- Ag4AuGa3 in I4/mmm: ML-DFT (r2SCAN) interband contribution to ε2 at 0.75 eV 63
- Cs3Cd2F9 in P-3m1: ML-r2SCAN+rVV10 interband contribution to ε2 at 0.75 eV 4.55
- Au2SnTe in R-3m: ML-r2SCAN+rVV10 interband contribution to ε2 at 0.75 eV 55
- Ca2Ti4Mn4InPd in P3m1: ML-DFT (r2SCAN) interband contribution to ε2 at 0.75 eV 39.4
- Ti2Ni4P12Ru3W3 in P2/m: ML-DFT (r2SCAN) interband contribution to ε2 at 0.75 eV 37.3
- Zn2IrPd14Rh in Fm-3m: ML-DFT (r2SCAN) interband contribution to ε2 at 0.75 eV 84
- TiS in P63/mmc: ML-DFT (r2SCAN) interband contribution to ε2 at 0.75 eV 46.1
- Al5Zn in P4/mmm: ML-DFT (r2SCAN) interband contribution to ε2 at 0.75 eV 66
- Ir9Ru6Pt15Rh10 in P3m1: ML-DFT (r2SCAN) interband contribution to ε2 at 0.75 eV 119
- Y6SnP3S2 in C2/m: ML-DFT (r2SCAN) interband contribution to ε2 at 0.75 eV 9.0
- Sc2TaAu9 in P4/mmm: ML-DFT (r2SCAN) interband contribution to ε2 at 0.75 eV 48.5
- La3YGe2As8Rh6 in P-4m2: ML-DFT (r2SCAN) interband contribution to ε2 at 0.75 eV 32.4
- Hf2Pd7Se9S4 in Cmmm: ML-DFT (r2SCAN) interband contribution to ε2 at 0.75 eV 7.1
- Sn6AcSe3S2 in C2/m: ML-r2SCAN+rVV10 interband contribution to ε2 at 0.75 eV 15.9
- GdFe2F2 in I4/mmm: ML-DFT (r2SCAN) interband contribution to ε2 at 0.75 eV 6.4
- AgNiTe4 in P2/m: ML-r2SCAN+rVV10 interband contribution to ε2 at 0.75 eV 64
- Mn2In2Ga21Fe4 in P42/mnm: ML-DFT (r2SCAN) interband contribution to ε2 at 0.75 eV 44.3
- LuPt2Ni in P6222: ML-DFT (r2SCAN) interband contribution to ε2 at 0.75 eV 44.5
- Pt2BiLa in P-6m2: ML-DFT (r2SCAN) interband contribution to ε2 at 0.75 eV 36.3
- Ba2Mg3Bi3 in P63/mcm: ML-DFT (r2SCAN) interband contribution to ε2 at 0.75 eV 3.07
- CeIr in P63/mmc: ML-DFT (r2SCAN) interband contribution to ε2 at 0.75 eV 34.9
- ScNb4Sb6 in Cmcm: ML-DFT (r2SCAN) interband contribution to ε2 at 0.75 eV 33.5
- Ag2InAl6 in C2/m: ML-DFT (r2SCAN) interband contribution to ε2 at 0.75 eV 110
- Zn2Zr in P63/mmc: ML-DFT (r2SCAN) interband contribution to ε2 at 0.75 eV 41.2